amorphous Sb14Ge13Se73 / an ML model of a learned potential / density ρ: 4.48 g cm⁻³
CdTe/InxGa1−xSb (x = 0.125) on a (001) MgTe substrate / ML-HSE06+SOC (remark: this method failed a lab check) / conduction band discontinuity ΔEc (positive if higher in In0.125Ga0.875Sb): -0.39 eV
hexagonal Y4Mg3Co (space group P-6m2, no. 187) / ML-r2SCAN / predicted band gap: 0.00 eV
1L MoSSe (Se side down) in contact with MoSi2(110) / ML-r2SCAN+rVV10 / unrelaxed interfacial cleavage energy: 0.77 J m⁻²
RhPb2 in contact with AlGaN2(000-1) / ML-r2SCAN / specific interfacial energy: 2.01 J m⁻²
ZnAl4P4S (space group P3m1) / ML-r2SCAN+rVV10 / effective mass (holes): 0.83 m_0
(100) monoclinic Bi6ZrO8(PO4)2 surface (space group C2, no. 5), from the bulk band edges / ML-HSE06 / ionization potential (IP): 6.46 eV
PdBiS in bilayer form / ML-r2SCAN+rVV10 (remark: this method failed a lab check) / W_sep: 0.512 J m⁻²